{"formula": "Cs4PbF6", "sg": "R-3c", "xc": "ML-HSE06", "predicted band gap [eV]": 5.9}
{"formula": "V3Pd on 4H-SiC(0001)", "xc": "ML-r²SCAN", "interface energy [J/m²]": 1.4}
{"formula": "Y6SiP2Te3", "sg": "C2/m", "xc": "ML-HSE06", "predicted band gap [eV]": 0.0}
{"formula": "Pt alloyed with Co (T = 500 K)", "xc": "ML-r²SCAN", "free energy of segregation to grain boundaries [eV]": 0.0}
{"formula": "a-As–Te–Se (35 at.% As, 40 at.% Te and 25 at.% Se)", "xc": "ML-r2SCAN+rVV10", "remark": "a learned potential made the glass", "density [g/cm³]": 5.1}
{"formula": "film of Pd(001) on GaPO4(01−12)", "xc": "ML-r2SCAN+rVV10", "remark": "this method failed a lab check", "work of separation [J/m²]": 0.9}
{"formula": "amorphous SiO2/HfO2 gate stack with 75% La–25% Ti oxide dipole layer", "xc": "ML-r²SCAN", "remark": "a learned potential made the glass; this method failed a lab check; the HfO2 is largely crystalline", "threshold shift [V]": -0.50}
{"formula": "film of Ni(111) on SnO2(110)", "xc": "ML-r2SCAN+rVV10 with HSE06 band edges", "electron barrier [eV]": -0.1}
{"formula": "H8C7N6", "sg": "P-1", "xc": "ML-HSEsol", "formation energy [eV per atom]": 0.0}
{"formula": "a-La–In–Se (36 at.% La, 27 at.% In and 37 at.% Se)", "xc": "ML-r2SCAN+rVV10", "remark": "a learned potential made the glass", "density [g/cm³]": 6.1}
{"formula": "Sr3Ag2Hg2P4", "sg": "P-3m1", "case": "(0001) surface", "xc": "ML-r2SCAN+rVV10", "surface energy [J/m²]": 0.6}
{"formula": "film of Fm-3m Ni(110) on Fd-3m YRh2(110)", "xc": "ML-r2SCAN+rVV10", "remark": "this method failed a lab check", "work of separation [J/m²]": 4.5}
{"formula": "a-AlZnWGaOx (Al:Zn:W:Ga = 59:19:13:9)", "xc": "ML-r2SCAN+rVV10", "remark": "a learned potential made the glass", "density [g/cm³]": 4.5}
{"formula": "crystalline MoOs on amorphous ZrO2 with 4.5 O/nm² between them", "xc": "ML-r²SCAN", "remark": "a learned potential made the glass", "unrelaxed work of separation [J/m²]": 3.0}
{"formula": "Fe2Be", "sg": "P-3m1", "xc": "ML-GGA-PBEsol", "shear modulus [GPa]": 117}
{"formula": "amorphous W72B18Co10", "xc": "ML-r²SCAN", "remark": "a learned potential made the glass", "density [g/cm³]": 16.6}
{"formula": "LaZn5 on F-terminated diamond(111)", "xc": "ML-r²SCAN", "interface energy [J/m²]": -4.8}
{"formula": "YInSb2Ru2O12", "sg": "P-6m2", "xc": "ML-r²SCAN", "static dielectric constant": 16}
{"formula": "Zr2W3Pt(01-15) slab", "sg": "R-3m", "xc": "ML-r²SCAN", "work function [eV]": 4.1}
{"formula": "Fddd Ag2SeO4(001)/Fd-3m Si(111), lattice match 2", "xc": "ML-r2SCAN+rVV10 with HSE06 band edges", "valence offset (film less substrate) [eV]": -1.2}
{"formula": "amorphous SiO2/HfO2 gate stack with 75% Mo–25% Ba oxide dipole layer", "xc": "ML-r²SCAN", "remark": "a learned potential made the glass; this method failed a lab check; the HfO2 is largely crystalline", "threshold shift [V]": -0.67}
{"formula": "GaPt8HgSi8", "sg": "P4/m", "xc": "ML-r²SCAN", "shear modulus [GPa]": 54}
{"formula": "Co3Al4(201) slab", "sg": "P4/mmm", "xc": "ML-r²SCAN", "work function [eV]": 4.5}
{"formula": "two-layer TaRhSe4 slab", "xc": "ML-r2SCAN+rVV10", "remark": "this method failed a lab check", "work of separation [J/m²]": 0.34}
{"formula": "CuHgPo2", "sg": "R-3m", "xc": "ML-r2SCAN+rVV10", "formation energy [eV per atom]": 0.1}
{"formula": "a-Si-Al-O-N (cation ratio Si:Al = 62:38, N/(N+O) = 0.38)", "xc": "ML-r2SCAN+rVV10", "remark": "a learned potential made the glass", "formation energy [eV/atom]": -2.2}
{"formula": "RbCaP3O9", "sg": "P-6c2", "xc": "ML-r²SCAN", "hole mass [m_e]": 5}
{"formula": "Fm-3m NiO(100)/P-4m2 InGaSb2(001) [zincblende (100)]", "xc": "ML-r2SCAN+rVV10 with HSE06 band edges", "valence offset (film less substrate) [eV]": -2.1}
{"formula": "Ba2TaO5", "sg": "P-1", "xc": "ML-r²SCAN", "predicted band gap [eV]": 3.4}
{"formula": "Ba3Sr3Sn2O2", "sg": "C2", "case": "migration of the Ba vacancy, ion charge: 2, path: the easiest", "xc": "ML-r2SCAN+rVV10 on a learned potential's paths", "migration barrier [eV]": 0.8}
{"formula": "amorphous Sc81Ni19 oxide", "xc": "ML-r²SCAN", "remark": "a learned potential made the glass", "static dielectric constant": 19}
{"formula": "TiB on AlSb(001)", "xc": "ML-r²SCAN", "interface energy [J/m²]": 1.5}